Neural-network predictions for possibly hypothetical materials (not calculations):

We ran ML-r²SCAN on the (011) surface plane of digallium trisulfide in Pnnm, no. 58 and found that its VBM depth below vacuum is 6.55 eV.
When the (100) surface plane of SiTeSe in P-1, no. 2 is calculated with ML-r²SCAN, the VBM depth below vacuum is 5.59 eV.